Surrogate-model predictions

With ML-estimated HSE06, we obtain for Ge on the Al site next to Sc on the Al site in α-Al2O3 (remark: shallow levels aren't counted) a transition level above valence band (-1/-3) of 7.48 eV.
With surrogate HSE06, we obtain for a complex of an extra, interstitial cobalt atom and a manganese interstitial in wurtzite GaN a binding energy evaluated at the valence band's top of -1.92 eV.